ML estimates for known or invented materials (not first-principles results):

Calculations on the (11-20) surface of SiAsTe3 (space group R-3) with ML-r2SCAN+rVV10 yield a surface energy of 0.39 J/m2.
With ML-r2SCAN+rVV10 with HSE06 band edges, we obtain for Zr₃N₄(101) grown on MgB₄(001), lattice match 2 a valence offset (film less substrate) of -1.68 eV.
Calculations on NdBaHO₂ (space group P1̄, triclinic) with ML-GW (G₀W₀@r2SCAN) (remark: 4f levels left out) yield a predicted band gap of 5.05 eV.
Calculations on Ba₂SrC₃O₉ (space group I23, cubic) with ML-DFT (r2SCAN) yield an electronic permittivity by r2SCAN of 2.69.
Calculations on Br on S's site in WMoSe2S2 (space group P-6m2) with ML-hybrid DFT (HSE06) (remark: further charges may be stable) yield a transition level above valence band (0/-1) of 1.47 eV.
Calculations on an isolated Co solute atom in V (space group I4/mmm, tetragonal) with ML-DFT (r2SCAN) yield a heat of solution from its element of -0.38 eV.
Calculations on the MgSr₃O₄ (3 1 0) surface (space group Pm3̄m, cubic) with ML-DFT (r2SCAN) yield a surface energy of 0.61 J/m2.
With ML-DFT (r2SCAN), we obtain for SnFeGa₂Tb₅B₄ (space group P2₁/m, monoclinic) a bulk modulus of 89 GPa.
With ML-DFT (r2SCAN), we obtain for HgCdZn₄Mg₄Te₁₀ (space group Cm, monoclinic) an electronic permittivity by r2SCAN of 6.79.
Calculations on Ru₄ScMgY₃Ca₃ (space group Pm, monoclinic) with ML-r2SCAN+rVV10 yield a bulk modulus of 56 GPa.
With ML-DFT (r2SCAN), we obtain for SnInYLa (space group Amm2, orthorhombic) a predicted band gap of 0.00 eV.
With ML-r2SCAN+rVV10 with HSE06 band edges, we obtain for K₂O(111) grown on CaO(100) a valence offset (film less substrate) of 1.35 eV.
With ML-r2SCAN+rVV10, we obtain for Sn(101) on a Ba₂MgWO₆(100) substrate (remark: this method failed a lab check) a work of separation of 0.81 J/m².
With ML-DFT (r2SCAN), we obtain for InSn₆Sr₂ (space group Fm3̄m, cubic) a plasma frequency of 4.84 eV.
Calculations on Ba4Mg10Te9Se5 (space group I4/mmm) with ML-DFT (r2SCAN) yield a bulk modulus of 37.6 GPa.
Calculations on the TiNi₃/InP(100) metal-semiconductor junction with ML-r2SCAN with HSE06 band edges (remark: this method failed a lab check) yield an electron barrier of 0.37 eV.